compound  symmetry  functional  m_pol (holes) [m_0]
Ba5Am8Zn4O21  I4/m  ML-r2SCAN  5.1
AuAlTeS  Cc  ML-r2SCAN  0.49
IAg3O6  C2/m  ML-r2SCAN  4.0
Sb2TeS2  R3m  ML-r2SCAN+rVV10 and r2SCAN  0.52
Ca10Ga2Se3O22  C2/m  ML-r2SCAN  10.0
Sm4Te2Se3S  I-4m2  ML-r2SCAN+rVV10 and r2SCAN  0.58
Ca2Pd3O8  C2/m  ML-r2SCAN  5.4
Mg2Ge2AsP3  R-3  ML-r2SCAN  0.366